ML-DFT-r2SCAN gives Co$_{5}$In$_{6}$Ir (Immm) a worst-axis ρ$_{0λ}$ of 37 ×10⁻¹⁶ Ω m².

ML-DFT-r2SCAN gives La4CoRu3 (P4/mmm) a worst-axis ρ$_{0λ}$ of 26 ×10⁻¹⁶ Ω m².

ML-DFT-r2SCAN gives Cu$_{8}$Ag$_{4}$Te$_{3}$Se$_{15}$ (P4/mmm) a worst-axis ρ$_{0λ}$ of 48 ×10⁻¹⁶ Ω m².

ML-r2SCAN+rVV10 predicts that Ba$_{4}$AuSi$_{2}$ (R$\bar{3}$m) has a worst-axis ρ$_{0λ}$ of 67 ×10⁻¹⁶ Ω m².